Rough figures, taken from calculations and perturbed at random

Task: estimate the approximate HSE06 result for the N_O-Sr_Hf complex in HfO2 in Pca21.
Answer: -1/-2 thermodynamic level below the CBM 3.62 eV

Q: What does approximate HSE06 give for a complex of an Al atom occupying a Ga site and B on the Ga site in wurtzite GaN?
A: The fixed-charge binding energy for Al_Ga(0) + B_Ga(+1) → Al_Ga–B_Ga(+1) is 0.12 eV.